Estimates for ideal, clean interfaces

Formula & Method & Remark & Ideal work of separation (W_sep) [J m-2] \\
\hline
film of cubic Ni3Ge(100) on tetragonal lanthanum oxyfluoride (001) & ML-estimated r2SCAN+rVV10 & this method failed a lab check: work of separation & 1.11 \\
film of tetragonal Ti5Se4(110) on tetragonal potassium tetrachloroplatinate (001) & ML-estimated r2SCAN+rVV10 & this method failed a lab check: work of separation & 0.6 \\
film of orthorhombic copper selenophosphate (010) on trigonal neodymium oxide (0001) & ML-estimated r2SCAN+rVV10 & - & 0.65 \\
film of hexagonal molybdenum monocarbide (10-10) on orthorhombic palladium monogermanide (111) & ML-estimated r2SCAN+rVV10 & - & 2.73 \\
film of rhombohedral TlErS2(0001) on rhombohedral RbLuO2(0001) & ML-estimated r2SCAN+rVV10 & - & 0.47 \\
film of tetragonal Ir3Si(101) on tetragonal cobalt distannide (100) & ML-estimated r2SCAN+rVV10 & - & 2.72 \\
film of tetragonal tin(100) on hexagonal manganese bismuth (10-10) & ML-estimated r2SCAN+rVV10 & - & 0.92 \\
film of cubic TmMg(110) on cubic Nb3Te(110) & ML-estimated r2SCAN+rVV10 & - & 3.13 \\
Pm-3m TbZn(110) on P6322 Ni3N(10-11) & ML-estimated r2SCAN+rVV10 & - & 3.7 \\
film of orthorhombic zirconium disilicide (010) on rhombohedral LaCuO3(10-14) & ML-estimated r2SCAN+rVV10 & - & 4.29 \\
Pm-3m Ca3BiN(110) on Pm-3m KTaO3(110) & ML-estimated r2SCAN+rVV10 & - & 0.94 \\
film of tetragonal zirconium trialuminide (101) on rhombohedral RbTbS2(10-14) & ML-estimated r2SCAN+rVV10 & this method failed a lab check: work of separation & 1.07 \\
film of monoclinic tantalum pentoxide (100) on tetragonal cadmium diarsenide (110) & ML-estimated r2SCAN+rVV10 & - & 0.74 \\
film of trigonal Ni2In3(10-10) on cubic boron nitride (111)A & ML-estimated r2SCAN+rVV10 & this method failed a lab check: work of separation & 2.13 \\
film of hexagonal niobium gallium carbide (0001) on hexagonal Hf3Al3C5(0001) & ML-estimated r2SCAN+rVV10 & - & 3.44 \\
film of cubic lead selenide (100) on tetragonal Sr4As2O(001) & ML-estimated r2SCAN+rVV10 & - & 0.79 \\
film of cubic LiZn(111) on orthorhombic iridium monosilicide (010) & ML-estimated r2SCAN+rVV10 & - & 2.5 \\
film of cubic trimolybdenum silicide (100) on cubic iridium(110) & ML-estimated r2SCAN+rVV10 & - & 5.89 \\
film of hexagonal molybdenum monocarbide (10-10) on tetragonal SmSF(001) & ML-estimated r2SCAN+rVV10 & this method failed a lab check: work of separation & 1.09 \\
film of trigonal beryllium fluoride (10-10) on rhombohedral thallium antimony telluride (0001) & ML-estimated r2SCAN+rVV10 & - & 0.3 \\
film of cubic cobalt monosilicide (100) on cubic trichromium silicide (100) & ML-estimated r2SCAN+rVV10 & - & 4.7 \\
film of trigonal silicon nitride (10-10) on cubic lanthanum oxide (110) & ML-estimated r2SCAN+rVV10 & - & 2.59 \\
film of hexagonal Pm(0001) on orthorhombic tantalum monoboride (111) & ML-estimated r2SCAN+rVV10 & - & 3.17 \\
I4/mcm Zr2Si(101) on P4/mbm Ta3B2(111) & ML-estimated r2SCAN+rVV10 & - & 4.27 \\